Compound, Symmetry, System, Method, Result
ScNi₂Al₅, No. 139, -, ML-r²SCAN, reflectivity for light of wavelength 550 nm 50.4 %
La4Ag2InAl, I41/a, -, ML-r²SCAN, avg. Im ε_inter for λ from 800 to 2500 nm 36.9
UHfZr₂C₄, No. 160, -, ML-r²SCAN, D_calc 10.0 g/cm3
Mn₂HfO₄, No. 15, -, ML-r²SCAN+rVV10, largest atom-resolved magnetic moment 4.1 Bohr magnetons
C₄H₁₆Cl₂MgGe₄O₈, No. 2, -, ML-r²SCAN+rVV10, A^U 2.09
Mg4FeS5, R-3m, -, ML-r²SCAN shifted to the HSE06 gap, n(0) 2.26
Ta₄CuNi₂SbPt₉, No. 123, -, ML-r²SCAN, product of resistivity and electron mean free path along the most favourable axis 17.1 ×10⁻¹⁶ Ω m²
LuPt2Sn, Fm-3m, -, ML-r²SCAN, largest phonon band gap 9 cm^-1
C₁₆H₂₄Cl₄CuAs₂, No. 5, -, ML-r²SCAN+rVV10, speed of sound (transverse waves) 1.59 km s⁻¹
PtPO4, Cc, -, ML-r²SCAN, estimated direct gap E_g^dir 0.84 eV
Y₂HfO₅, No. 15, temperature: 300 K, ML-r²SCAN, percentage of the inverse lifetime of heat-carrying phonons due to four-phonon collisions 10.1
Cr₃SiN, No. 63, -, ML-r²SCAN, second-order elastic constant C13 84 GPa
cadmium (0001) on top of yttrium hexaboride (111) (calcium hexaboride structure), -, -, ML-r²SCAN+rVV10, equilibrium interfacial distance d_0 2.43 Å
Sr₂CrMoO₆, No. 14, -, ML-r²SCAN+U shifted to the HSE06 gap, "n (E ∥ c, λ = 589 nm) 2.42"
RaZn₂MnF₈, No. 82, -, ML-r²SCAN+U shifted to the HSE06 gap, n(E ⊥ c) at 589 nm 1.53
TaMn₂FeAs, No. 65, -, ML-r²SCAN, spin polarization of the density of states at the Fermi level -14 %